ZrTa2B6 (Im-3) by ML-r2SCAN => cohesive energy 7.35 eV/atom
CeCuSb (P63/mmc) by ML-r2SCAN => cohesive energy 4.36 eV/atom